{"compound": "Ca2SnS4", "space_group": "I-42m", "system": "Li on Ca's site", "method": "ML-DFT-HSE06", "remark": "further charges may be stable", "transition level ε(−/0) measured from the VBM [eV]": 0.78}
{"compound": "NiCaC", "space_group": "P-3m1, #164", "method": "ML-DFT-r2SCAN", "shear modulus G [GPa]": 34.9}
{"compound": "AlO(OH)", "space_group": "P63mc, #186", "system": "temperature: 300", "method": "ML-DFT-r2SCAN", "average lattice thermal conductivity κ_L at room temperature without isotope scattering (Boltzmann transport equation, r2SCAN) [W/(m·K)]": 40}
{"compound": "TaN(10-10) (P-62m) on top of BeTe(111)B, coincidence cell 2", "method": "ML-r²SCAN+rVV10 with HSE06 band edges", "remark": "this method failed a lab check", "electron Schottky barrier [eV]": 1.48}
{"compound": "non-crystalline Sn15.9Nb9In8.3O66.8", "method": "ML-r²SCAN+rVV10", "remark": "a learned potential made the glass", "mass density ρ_m [g/cm3]": 6.11}
{"compound": "ordered CaSi0.75Ge0.25WO6", "space_group": "I41/a, #88", "method": "ML-DFT-r2SCAN", "high-frequency dielectric constant ε_∞ (r2SCAN)": 3.79}
{"compound": "Cr4OF11", "space_group": "P1, #1", "method": "ML-r²SCAN+U", "remark": "without LO-TO splitting", "highest Γ-point phonon frequency [cm⁻¹]": 666}
{"compound": "PdRh4Ge2", "space_group": "R-3m, #166", "method": "ML-DFT-r2SCAN", "intraband plasma frequency [eV]": 5.08}
{"compound": "HfScAgSnMo", "space_group": "Pmma, #51", "method": "ML-DFT-r2SCAN", "estimated band gap E_g [eV]": 0.00}
{"compound": "AgMg2InS4", "space_group": "I-42m, #121", "method": "ML-r²SCAN+rVV10", "electron effective mass [m_e]": 0.255}
{"compound": "Rb4Tl8Bi3P", "space_group": "Fm-3m, #225", "method": "ML-DFT-HSE06", "estimated band gap E_g [eV]": 0.14}
{"compound": "Zr0.7Si0.3O1.71N0.19/1L-MoS2 heterojunction", "method": "ML-r²SCAN with hybrid band edges", "remark": "a learned potential made the glass; this method failed a lab check", "conduction band offset (Zr0.7Si0.3O1.71N0.19 relative to MoS2) [eV]": 1.86}